Surrogate-model predictions

At the ML-predicted r2SCAN+rVV10 level, Fm-3m Co2MnSi(111) on Fm-3m K2Te(111) (remark: this method failed a lab check: work of separation) shows a work of separation per unit area of 0.83 J/m^2. According to ML-predicted r2SCAN+rVV10, Tl (0001) in contact with B-terminated aluminium diboride-structured YB2 (0001) (remark: this method has passed no lab check, and failed one on pairs that react) has an interface separation energy of 2.11 J/m^2. According to ML-predicted r2SCAN+rVV10, Sb(0001) on RuO2(101) (rutile structure) (remark: this method has passed no lab check, and failed one on pairs that react) has an interface separation energy of 0.77 J/m^2. According to ML-predicted r2SCAN+rVV10, a NiAl (110)/Ag2SO4 (011) junction (remark: this method failed a lab check: work of separation) has a work of separation per unit area of 1.9 J/m^2. According to ML-predicted r2SCAN+rVV10, a SrNb4O6 (001)/TiW (100) [bcc (100)] junction has a work of separation per unit area of 2.1 J/m^2. At the ML-predicted r2SCAN+rVV10 level, Ca(001) on NbO(110) (niobium monoxide structure) (remark: this method has passed no lab check, and failed one on pairs that react) shows an interface separation energy of 2.02 J/m^2. According to ML-predicted r2SCAN+rVV10, I4/mmm In(110) on Fddd TiSi2(010) has a work of separation per unit area of 1.61 J/m^2. According to ML-predicted r2SCAN+rVV10, I4/mcm CuAl2(211) on Immm V3B4(001) has a work of separation per unit area of 4.08 J/m^2. At the ML-predicted r2SCAN+rVV10 level, a BaMoO3 (110)/MoP (0001) junction shows a work of separation per unit area of 2.47 J/m^2. At the ML-predicted r2SCAN+rVV10 level, a TbZn (100)/K2PtS2 (001) junction (remark: this method failed a lab check: work of separation) shows a work of separation per unit area of 1.17 J/m^2. At the ML-predicted r2SCAN+rVV10 level, a fcc Co (111)/Ta2Si (211) junction shows a work of separation per unit area of 4.52 J/m^2. According to ML-predicted r2SCAN+rVV10, Fm-3m Rh2P(110) on C2/m Sr2Ru3O10(100) has a work of separation per unit area of 1.42 J/m^2. At the ML-predicted r2SCAN+rVV10 level, a Sb2Se3 (101)/Sr2Nb2O7 (010) junction shows a work of separation per unit area of 0.22 J/m^2. At the ML-predicted r2SCAN+rVV10 level, a Mo3Si (110)/PtCoO2 (01-12) junction shows a work of separation per unit area of 3.24 J/m^2. At the ML-predicted r2SCAN+rVV10 level, a LaMg2 (100)/Ni3P (110) junction shows a work of separation per unit area of 2.61 J/m^2. At the ML-predicted r2SCAN+rVV10 level, Fd-3m ScNi2(110) on P213 RuSi(110) (remark: this method failed a lab check: work of separation) shows a work of separation per unit area of 5.12 J/m^2. At the ML-predicted r2SCAN+rVV10 level, a WS2 (0001)/YNiSb (110) junction shows a work of separation per unit area of 0.68 J/m^2. According to ML-predicted r2SCAN+rVV10, an Al (111)/Zr5Al3C (0001) junction has a work of separation per unit area of 2.89 J/m^2. According to ML-predicted r2SCAN+rVV10, a BaAgP (0001)/Na2Te (111) junction has a work of separation per unit area of 0.93 J/m^2. According to ML-predicted r2SCAN+rVV10, I4/mcm Ta2Si(101) on Pnma NiSi(001) has a work of separation per unit area of 3.8 J/m^2. According to ML-predicted r2SCAN+rVV10, Fm-3m Ag(110) on P63/mmc SrAgP(10-10) (remark: this method failed a lab check: work of separation) has a work of separation per unit area of 1.31 J/m^2. According to ML-predicted r2SCAN+rVV10, a TiB (001)/TiS2 (0001) junction (remark: this method failed a lab check: work of separation) has a work of separation per unit area of 2.55 J/m^2. According to ML-predicted r2SCAN+rVV10, a Mo5Si3 (110)/YZn (110) junction has a work of separation per unit area of 3.14 J/m^2. According to ML-predicted r2SCAN+rVV10, P213 RhSi(110) on I-43d Cu15Si4(110) has a work of separation per unit area of 3.07 J/m^2. According to ML-predicted r2SCAN+rVV10, a Th (111)/Pt2Te3 (0001) junction has a work of separation per unit area of 1.71 J/m^2. At the ML-predicted r2SCAN+rVV10 level, P213 PdGa(100) on I41/amd Zr9S2(001) shows a work of separation per unit area of 3.23 J/m^2. According to ML-predicted r2SCAN+rVV10, a Hf3Te2 (001)/LaOBr (001) junction (remark: this method failed a lab check: work of separation) has a work of separation per unit area of 0.23 J/m^2. At the ML-predicted r2SCAN+rVV10 level, an In (101)/Y5Ge3 (0001) junction shows a work of separation per unit area of 2.18 J/m^2. At the ML-predicted r2SCAN+rVV10 level, a Mo3Te4 (10-11)/MoP (10-10) junction shows a work of separation per unit area of 0.82 J/m^2. At the ML-predicted r2SCAN+rVV10 level, a Co2FeAl (110)/Ir2Si (100) junction shows a work of separation per unit area of 3.98 J/m^2. At the ML-predicted r2SCAN+rVV10 level, R-3m Ge4As2Te7(0001) on P-3m1 CaMg2Sb2(0001) shows a work of separation per unit area of 0.42 J/m^2. At the ML-predicted r2SCAN+rVV10 level, Fd-3m PrPt2(111) on R-3 In6WO12(0001) (remark: this method failed a lab check: work of separation) shows a work of separation per unit area of 2.45 J/m^2.